Crystal; Symmetry; Functional; Remark; Highest zone-center phonon frequency [cm⁻¹]
ordered Sr0.5Ca0.5O; P4/mmm; ML-r²SCAN; without LO-TO splitting; 361